Please note that all values here are machine-learned estimates of the indicated method's results, not actual calculations or measurements. Some random noise has been added.

According to ML-DFT (r2SCAN), the dopant segregation energy for an interstitial scandium atom at the Si(001) face beneath a layer of TiAl2 (remark: an idealized interface) equals about -2.2 eV.
The dopant segregation energy obtained with ML-DFT (r2SCAN) for the Zr0.7La0.3O1.85/Si(001) heterointerface hosting nitrogen at a site normally held by Si (remark: an idealized interface; a learned potential made the glass) is -2.3 eV.
Property: dopant segregation energy (best interface site relative to the semiconductor interior, negative if the interface is preferred); system: an extra palladium atom between lattice sites at the interface between Gd5Si3 (relaxed from COD 1533596) and Si(111) (remark: an idealized interface); ML-DFT (r2SCAN) value: -2.7 eV.
For the boron interstitial at the interface of Mo3Ge on Si(001) (remark: an idealized interface), the segregation energy per dopant atom at the ML-DFT (r2SCAN) level of theory is -4.30 eV.
